Rough figures, taken from calculations and perturbed at random

Crystal & Space group & Case & Functional & Remark & Result \\
\hline
ordered Hf$_{0.5}$Zr$_{0.5}$O$_2$ & Pc & N substitutional on O next to an Al substitutional on Hf ($\mathrm{N_{O}}$–$\mathrm{Al_{Hf}}$), an ordered alloy & approximate HSE06 & the host may rearrange around Al_Hf–N_O(+6); Al_Hf–N_O(+6) may not be converged; the host may rearrange around Al_Hf(+1); the host may rearrange around N_O(+5); N_O(+5) may not be converged & association energy (energy cost of separating the pair) for $\mathrm{Al_{Hf}}^{+}$ + $\mathrm{N_{O}}^{5+}$ -> ($\mathrm{Al_{Hf}}$–$\mathrm{N_{O}}$)$^{6+}$ 3.62 eV \\
monoclinic hafnium oxide & P2$_1$/c & Ti substitutional on Hf next to a Si substitutional on Hf ($\mathrm{Ti_{Hf}}$–$\mathrm{Si_{Hf}}$) & approximate HSE06 & some electrons of Si_Hf–Ti_Hf(-3) may be the host's own; Si_Hf–Ti_Hf(-4) may not be converged & (3-/4-) defect level below the bottom of the conduction band -0.04 eV \\
rhombohedral lanthanum aluminate & R$\bar{3}$c & interstitial H atom next to an Al vacancy defect ($\mathrm{H_{i}}$–$\mathrm{Vac_{Al}}$) & approximate HSE06 & the host may rearrange around v_Al–H_i(+1); the host may rearrange around v_Al–H_i(0) & donor ionization energy (+/0) 4.51 eV \\
bcc molybdenum & - & interstitial O ($\mathrm{O_{i}}$) diffusion & approximate r2SCAN & - & E$_{mig}$ for 3D diffusion 0.33 eV \\
zinc-blende Si$_{0.5}$Ge$_{0.5}$ & F$\bar{4}$3m & interstitial F atom next to a B substitutional on Ge ($\mathrm{F_{i}}$–$\mathrm{B_{Ge}}$), an ordered alloy & approximate HSE06 & B_Ge–F_i(0) can rearrange into a lower defect; B_Ge–F_i can rearrange into a lower defect; F_i(+1) can rearrange into a lower defect; F_i can rearrange into a lower defect & association energy (energy cost of separating the pair) for p-type limit, E$_F$ = E$_v$ 0.6 eV \\
alpha-quartz germanium dioxide & - & interstitial H atom next to a Ge vacancy defect ($\mathrm{H_{i}}$–$\mathrm{Vac_{Ge}}$) & approximate HSE06 & v_Ge–H_i can rearrange into a lower defect; v_Ge can rearrange into a lower defect & association energy (energy cost of separating the pair) for $\mathrm{Vac_{Ge}}^{2-}$ + $\mathrm{H_{i}}^{+}$ -> ($\mathrm{Vac_{Ge}}$–$\mathrm{H_{i}}$)$^{-}$ 3.24 eV \\
diamond cubic silicon & Fd$\bar{3}$m & interstitial F atom next to a substitutional Sb atom ($\mathrm{F_{i}}$–$\mathrm{Sb_{Si}}$) & approximate HSE06 & - & association energy (energy cost of separating the pair) for $\mathrm{Sb_{Si}}^{+}$ + $\mathrm{F_{i}}^{-}$ -> ($\mathrm{Sb_{Si}}$–$\mathrm{F_{i}}$)$^{0}$ 0.8 eV \\
monoclinic gallium oxide & - & O self-interstitial next to an Al substitutional on Ga ($\mathrm{O_{i}}$–$\mathrm{Al_{Ga}}$) & approximate HSE06 & the host may rearrange around Al_Ga–O_i(+2) & association energy (energy cost of separating the pair) for Fermi level at the host's own trapped hole's level 0.26 eV \\
diamond (carbon) & - & substitutional Si atom next to a substitutional B atom ($\mathrm{Si_{C}}$–$\mathrm{B_{C}}$) & approximate HSE06 & - & association energy (energy cost of separating the pair) for $\mathrm{B_{C}}^{-}$ + $\mathrm{Si_{C}}^{0}$ -> ($\mathrm{B_{C}}$–$\mathrm{Si_{C}}$)$^{-}$ -1.22 eV \\
CuAu-I ordered InGaAs2 & P-4m2 & Be on Ga's site next to Si on Ga's site, an ordered alloy & approximate HSE06 & Be_Ga–Si_Ga(0) can rearrange into a lower defect & association energy (energy cost of separating the pair) for neutral pair from neutral constituents 0.45 eV \\
bulk 2H-tungsten diselenide & - & interstitial Ge ($\mathrm{Ge_{i}}$) diffusion, charge state +2 & approximate HSE06 & r2SCAN's barrier changed by -0.14 eV from the smaller supercell to the larger, so it may not be converged in the cell's size & ΔE$_m$ for migration in the (0 0 1) plane 0.79 eV \\
2H-molybdenum disulfide & P6$_3$/mmc & S vacancy defect next to a P substitutional on S ($\mathrm{Vac_{S}}$–$\mathrm{P_{S}}$) & approximate HSE06 & - & association energy (energy cost of separating the pair) for $\mathrm{P_{S}}^{-}$ + $\mathrm{Vac_{S}}^{0}$ -> ($\mathrm{P_{S}}$–$\mathrm{Vac_{S}}$)$^{-}$ 0.58 eV \\
theta-alumina & - & interstitial H atom next to a Ga substitutional on Al ($\mathrm{H_{i}}$–$\mathrm{Ga_{Al}}$) & approximate HSE06 & - & association energy (energy cost of separating the pair) for neutral pair from neutral constituents 0.1 eV \\
B4 zinc oxide & - & Sn substitutional on Zn next to a Cl substitutional on O ($\mathrm{Sn_{Zn}}$–$\mathrm{Cl_{O}}$) & approximate HSE06 & - & association energy (energy cost of separating the pair) for E$_F$ = E$_v$ + E$_g$/2 -1.04 eV \\
zinc-blende boron arsenide & - & interstitial W ($\mathrm{W_{i}}$) diffusion, charge state 0 & approximate r2SCAN & In r2SCAN the search met a form with two or more host atoms on other elements' sites, 2.8 eV under the path's top & E$_{mig}$ for 3D diffusion 3.1 eV \\
rutile titanium dioxide & - & interstitial Li ($\mathrm{Li_{i}}$) diffusion, charge state +1 & approximate r2SCAN & The lowest form's or the saddle's largest moves, in the smaller cell and then in HSE06, add up to over 0.8 Å, so HSE06's value is less sure & migration energy along [0 0 1] 0.09 eV \\
bixbyite indium oxide & - & interstitial Br ($\mathrm{Br_{i}}$) diffusion, charge state +1 & approximate HSE06 & - & E$_{mig}$ for 3D diffusion 1.01 eV \\
monoclinic zirconia & P2$_1$/c & interstitial F atom next to a C substitutional on O ($\mathrm{F_{i}}$–$\mathrm{C_{O}}$) & approximate HSE06 & C_O–F_i(0) can rearrange into a lower defect; the host may rearrange around C_O–F_i(0); C_O–F_i(-1) can rearrange into a lower defect; the host may rearrange around C_O–F_i(-1); C_O–F_i can rearrange into a lower defect & acceptor ionization energy (0/-) 3.14 eV \\
diamond-cubic Ge & Fd-3m & B on Ge's site next to interstitial Li & approximate HSE06 & - & association energy (energy cost of separating the pair) for neutral pair from neutral constituents 1.14 eV \\
wurtzite GaN & P63mc & C on N's site next to O on N's site & approximate HSE06 & - & association energy (energy cost of separating the pair) for $\mathrm{C_{N}}^{-}$ + $\mathrm{O_{N}}^{+}$ -> ($\mathrm{C_{N}}$–$\mathrm{O_{N}}$)$^{0}$ 0.47 eV \\
zinc-blende gallium antimonide & - & interstitial He ($\mathrm{He_{i}}$) diffusion, charge state 0 & approximate HSE06 & - & E$_{mig}$ for 3D diffusion 0.56 eV \\
bcc tungsten & - & $\mathrm{Vac_{W}}$-mediated $\mathrm{Zn_{W}}$ diffusion & approximate r2SCAN & - & E$_{mig}$ for 3D diffusion 2.24 eV \\
β-silicon nitride & - & interstitial Sb ($\mathrm{Sb_{i}}$) diffusion, charge state -1 & approximate r2SCAN & - & migration energy along [0 0 1] 0.05 eV \\
zircon-type hafnium silicate & - & O vacancy defect next to Si on the Hf site ($\mathrm{Vac_{O}}$–$\mathrm{Si_{Hf}}$) & approximate HSE06 & - & association energy (energy cost of separating the pair) for $\mathrm{Si_{Hf}}^{0}$ + $\mathrm{Vac_{O}}^{2+}$ -> ($\mathrm{Si_{Hf}}$–$\mathrm{Vac_{O}}$)$^{2+}$ 1.35 eV \\
calcium fluoride & Fm$\bar{3}$m & Ca vacancy defect next to a Ca vacancy defect ($\mathrm{Vac_{Ca}}$–$\mathrm{Vac_{Ca}}$) & approximate HSE06 & v_Ca–v_Ca(-3) may not be converged; v_Ca–v_Ca(-4) may not be converged & (3-/4-) defect level above the top of the valence band 4.21 eV \\
wurtzite AlN & P63mc & Li on Al's site next to Sc on Al's site & approximate HSE06 & - & association energy (energy cost of separating the pair) for neutral pair from neutral constituents 0.46 eV \\
A-lanthanum oxide & - & O vacancy defect next to a N substitutional on O ($\mathrm{Vac_{O}}$–$\mathrm{N_{O}}$) & approximate HSE06 & a level of N_O–v_O may be missing & association energy (energy cost of separating the pair) for $\mathrm{N_{O}}^{-}$ + $\mathrm{Vac_{O}}^{0}$ -> ($\mathrm{N_{O}}$–$\mathrm{Vac_{O}}$)$^{-}$ 0.33 eV \\
cubic yttrium oxide & - & Y vacancy defect next to a N substitutional on O ($\mathrm{Vac_{Y}}$–$\mathrm{N_{O}}$) & approximate HSE06 & - & association energy (energy cost of separating the pair) for E$_F$ = E$_v$ + E$_g$/2 0.94 eV \\
tetragonal strontium titanate & I4/mcm & Ti vacancy defect ($\mathrm{Vac_{Ti}}$) & approximate HSE06 & sensitive to the host's soft mode; the perfect host can distort, which the reference lacks; the host may rearrange around v_Ti(0); v_Ti can rearrange into a lower defect & (0/4-) defect level above the top of the valence band 1.41 eV \\
alpha-quartz silica & P3$_2$21 & Hf substitutional on Si next to a C substitutional on Si ($\mathrm{Hf_{Si}}$–$\mathrm{C_{Si}}$) & approximate HSE06 & C_Si–Hf_Si(-2) can rearrange into a lower defect; C_Si–Hf_Si(-2) has rearranged away from the named sites; the host may rearrange around C_Si–Hf_Si(-2); C_Si–Hf_Si can rearrange into a lower defect; some electrons of C_Si(-2) may be the host's own; the host may rearrange around C_Si(-2) & association energy (energy cost of separating the pair) for n-type limit, E$_F$ = E$_c$ 2.35 eV \\
zinc-blende cadmium telluride & - & interstitial H atom next to a Cd vacancy defect ($\mathrm{H_{i}}$–$\mathrm{Vac_{Cd}}$) & approximate HSE06 & - & association energy (energy cost of separating the pair) for $\mathrm{Vac_{Cd}}^{0}$ + $\mathrm{H_{i}}^{+}$ -> ($\mathrm{Vac_{Cd}}$–$\mathrm{H_{i}}$)$^{+}$ 0.36 eV \\
h-boron nitride & - & Si substitutional on B next to a Si substitutional on B ($\mathrm{Si_{B}}$–$\mathrm{Si_{B}}$) & approximate HSE06 & - & association energy (energy cost of separating the pair) for p-type limit, E$_F$ = E$_v$ -0.82 eV \\